A fitted model's guesses for possibly hypothetical materials.

Calculations on the GaAsP (68.75% P)/GaAsP (87.5% P) heterojunction (substrate: In0.4375Ga0.5625P(001)) with ML-HSE06+SOC yield an estimated E_g(GaAs0.3125P0.6875) of 1.71 eV.

With ML-HSE06+SOC, we obtain for the ZnCdSe (12.5% Zn)/InAlP (62.5% In) heterojunction (substrate: InP(001)) an estimated E_g(Zn0.125Cd0.875Se) of 1.38 eV.

Calculations on CdS0.6875Te0.3125/In0.375Al0.625P0.125Sb0.875 on InAs(110) with ML-HSE06+SOC yield an estimated E_g(CdS0.6875Te0.3125) of 1.31 eV.

Calculations on In0.5Ga0.5Sb/In0.1875Al0.8125As0.125Sb0.875 on In0.25Al0.75Sb(110) with ML-HSE06+SOC yield an estimated E_g(In0.5Ga0.5Sb) of 0.252 eV.

Calculations on the Al0.5Ga0.5As0.125P0.875/AlAsP (93.75% P) heterojunction (substrate: GaAs(110)) with ML-HSE06+SOC yield an estimated E_g(Al0.5Ga0.5As0.125P0.875) of 1.92 eV.

With ML-HSE06+SOC, we obtain for the Zn0.5625Cd0.4375S0.625Te0.375/AlAsSb (81.25% Sb) heterojunction (substrate: GaSb(001)) an estimated E_g(Zn0.5625Cd0.4375S0.625Te0.375) of 1.34 eV.

Calculations on Si0.125Ge0.875/Si0.875Ge0.125 on Ge0.9Sn0.1(110) with ML-HSE06+SOC yield an estimated E_g(Si0.125Ge0.875) of 0.534 eV.

With ML-HSE06+SOC, we obtain for the Ge/SiGe (18.75% Ge) heterojunction (substrate: GaAs(110)) an estimated E_g(Ge) of 0.69 eV.

With ML-HSE06+SOC, we obtain for the In0.125Al0.0625Ga0.8125As/Al0.875Ga0.125As0.6875Sb0.3125 heterojunction (substrate: GaSb(001)) an estimated E_g(In0.125Al0.0625Ga0.8125As) of 0.274 eV.

With ML-HSE06+SOC, we obtain for the GaAsSb (68.75% Sb)/Al0.5625Ga0.4375As0.4375Sb0.5625 heterojunction (substrate: InP(001)) an estimated E_g(GaAs0.3125Sb0.6875) of 0.64 eV.

With ML-HSE06+SOC, we obtain for the GaN/Mg0.375Cd0.125Zn0.5O heterojunction (substrate: ZnO(0001)) an estimated E_g(GaN) of 2.97 eV.

Calculations on the SiGe (71.875% Ge)/Si0.71875Ge0.1875Sn0.09375 heterojunction (substrate: Ge(001)) with ML-HSE06+SOC yield an estimated E_g(Si0.28125Ge0.71875) of 0.78 eV.

With ML-HSE06+SOC, we obtain for the In0.3125Al0.6875As0.3125P0.6875/Si heterojunction (substrate: Si(001)) an estimated E_g(In0.3125Al0.6875As0.3125P0.6875) of 1.51 eV.

With ML-HSE06+SOC, we obtain for the ZnCdSe (68.75% Zn)/InAlSb (31.25% In) heterojunction (substrate: AlAs0.5Sb0.5(001)) an estimated E_g(Zn0.6875Cd0.3125Se) of 1.75 eV.

Calculations on GaAs0.125P0.875/In0.25Al0.75P on GaAs(001) with ML-HSE06+SOC yield an estimated E_g(GaAs0.125P0.875) of 1.60 eV.

With ML-HSE06+SOC, we obtain for the InAs/ZnMgSe (37.5% Zn) heterojunction (substrate: In0.625Al0.375As(001)) an estimated E_g(InAs) of 0.337 eV.